Estimated by a model fitted to DFT

ML-r²SCAN+rVV10 gives the BaO2 (001)/BaHI (001) interface an ideal work of separation of 0.2 J/m².

ML-r²SCAN+rVV10 gives the scheelite-structured HfGeO4 (001)/K (110) interface (remark: this method failed a lab check: a work of adhesion's change between two substrates) an ideal work of separation of 0.7 J/m².

ML-r²SCAN+rVV10 gives I-43d Cu15Si4(100) on P41212 Ti5Si4(001) an ideal work of separation of 3.6 J/m².

ML-r²SCAN+rVV10 predicts that the TaN (001) (rock salt type)/CuAu (101) interface (remark: this method has passed no lab check, and failed one on pairs that react) has an ideal work of separation of 2.2 J/m².

ML-r²SCAN+rVV10 gives the Sn (110)/SrCl2 (110) interface (remark: this method failed a lab check: work of separation) an ideal work of separation of 0.3 J/m².

ML-r²SCAN+rVV10 predicts that the Cu2GeS3 (010)/ZnTe (110) interface has an ideal work of separation of 0.3 J/m².

ML-r²SCAN+rVV10 predicts that Fm-3m Al(100) on Fm-3m PaN(100) has an ideal work of separation of 2 J/m².

ML-r²SCAN+rVV10 predicts that the Bi2Te3 (0001)/MgAl2C2 (10-11) interface has an ideal work of separation of 0.5 J/m².